Ir(111) contact to single-layer MoSSe (Se side down)
functional: ML-r2SCAN+rVV10 with HSE06 band edges
remark: this method failed a lab check
n-type Schottky barrier height: 1.02 eV

Pb(111) contact to single-layer α-In2Se3 (tetrahedral In down)
functional: ML-r2SCAN+rVV10 with HSE06 band edges
remark: this method failed a lab check
n-type Schottky barrier height: 0.12 eV

ZrN(100) contact to single-layer antimonene
functional: ML-r2SCAN+rVV10 with HSE06 band edges
remark: this method failed a lab check
n-type Schottky barrier height: 0.52 eV

PdBi2 contact to single-layer ZrS2
functional: ML-r2SCAN+rVV10 with HSE06 band edges
remark: this method failed a lab check
n-type Schottky barrier height: 0.28 eV

Co(0001) contact to single-layer SnSe
functional: ML-r2SCAN+rVV10 with HSE06 band edges
remark: this method failed a lab check
n-type Schottky barrier height: 0.72 eV

Pt3Sn(111) contact to single-layer SnO
functional: ML-r2SCAN+rVV10 with HSE06 band edges
remark: this method failed a lab check
n-type Schottky barrier height: 1.53 eV

Cr(110) contact to single-layer phosphorene
functional: ML-r2SCAN+rVV10 with HSE06 band edges
remark: this method failed a lab check
n-type Schottky barrier height: 0.63 eV

Ni(111) contact to single-layer InSe
functional: ML-r2SCAN+rVV10 with HSE06 band edges
remark: this method failed a lab check
n-type Schottky barrier height: 0.35 eV

Cu3Au(111) contact to single-layer PdSe2
functional: ML-r2SCAN+rVV10 with HSE06 band edges
remark: this method failed a lab check
n-type Schottky barrier height: 0.86 eV

Au(111) contact to single-layer PtTe2
functional: ML-r2SCAN+rVV10 with HSE06 band edges
remark: this method failed a lab check
n-type Schottky barrier height: 0.74 eV

Ag(100) contact to single-layer WSSe (Se side down)
functional: ML-r2SCAN+rVV10 with HSE06 band edges
remark: this method failed a lab check
n-type Schottky barrier height: 0.76 eV

HfTe2 contact to single-layer PbI2
functional: ML-r2SCAN+rVV10 with HSE06 band edges
remark: this method failed a lab check
n-type Schottky barrier height: 0.64 eV

CoSi2(110) contact to single-layer WS2
functional: ML-r2SCAN+rVV10 with HSE06 band edges
remark: this method failed a lab check
n-type Schottky barrier height: 0.79 eV

Ta2Se contact to single-layer HfSe2
functional: ML-r2SCAN+rVV10 with HSE06 band edges
remark: this method failed a lab check
n-type Schottky barrier height: 0.18 eV

monolayer PtS2 on HfSiS
functional: ML-r2SCAN+rVV10 with HSE06 band edges
remark: this method failed a lab check
n-type Schottky barrier height: 0.66 eV

HfN(100) contact to single-layer phosphorene
functional: ML-r2SCAN+rVV10 with HSE06 band edges
remark: this method failed a lab check
n-type Schottky barrier height: 0.20 eV